Estimated by a model fitted to DFT

ML-r²SCAN+rVV10 run on tetragonal CuMnAs(001) deposited on tetragonal BaHI(001) (remark: this method failed a lab check: work of separation) finished: interface separation energy = 0.4 J/m2
ML-r²SCAN+rVV10 run on tetragonal BaTe₂(112) deposited on cubic CdTe(100) finished: interface separation energy = 0.6 J/m2
ML-r²SCAN+rVV10 run on P6222 NbSi2(10-10) on Pnma LaInO3(001) (remark: this method failed a lab check: work of separation) finished: interface separation energy = 2.4 J/m2
ML-r²SCAN+rVV10 run on hexagonal BN(0001) deposited on monoclinic As₂Se₃(010) finished: interface separation energy = 0.2 J/m2